# Neural-network predictions for materials that may not exist (not calculations)

With ML-r2SCAN, we obtain for monoclinic MgGaSi8Au28 (space group P2/c, #13) a formation energy of -0.02 eV/atom.

With ML-r2SCAN, we obtain for orthorhombic Y11Al20MoO48 (space group F222, #22) a formation energy of -3.48 eV/atom.

Calculations on triclinic C15H18O2 (space group P-1, #2) with ML-r²SCAN+rVV10 yield a formation energy of -0.16 eV/atom.

Calculations on orthorhombic magnesium selenide (space group Cmcm, #63) with ML-r²SCAN+rVV10 yield a formation energy of -1.33 eV/atom.

With ML-r2SCAN, we obtain for orthorhombic Sc6SbPt2 (space group Cmmm, #65) a formation energy of -0.90 eV/atom.

With ML-r2SCAN, we obtain for TlYS2 (space group Cm) a formation energy of -1.70 eV/atom.

Calculations on orthorhombic Mg8Zn2Ga3GePt5 (space group Pbam, #55) with ML-r2SCAN yield a formation energy of -0.63 eV/atom.

Calculations on tetragonal Sr2MgS3 (space group I4/mmm, #139) with ML-PBEsol yield a formation energy of -1.90 eV/atom.

With ML-r2SCAN, we obtain for monoclinic Rb2NaUTe4 (space group P2/m, #10) a formation energy of -1.12 eV/atom.

Calculations on monoclinic Ba2BiTaO6 (space group C2/m, #12) with ML-r²SCAN+rVV10 yield a formation energy of -2.86 eV/atom.

Calculations on Ba2Au4InSi3 (space group P-4m2) with ML-r2SCAN yield a formation energy of -0.52 eV/atom.

Calculations on cubic FrNiF3 (space group Pm-3m, #221) with ML-HSE06 yield a formation energy of -2.49 eV/atom.

With ML-r²SCAN+rVV10, we obtain for tetragonal KPtIn3 (space group P4/nmm, #129) a formation energy of -0.37 eV/atom.

With ML-r²SCAN+rVV10, we obtain for orthorhombic Ca8P5 (space group Amm2, #38) a formation energy of -1.27 eV/atom.

With ML-r2SCAN, we obtain for Ga2SiO5 (space group Pm) a formation energy of -2.38 eV/atom.

Calculations on CuNi7Nb16O48 (space group P-1) with ML-HSE06 yield a formation energy of -2.48 eV/atom.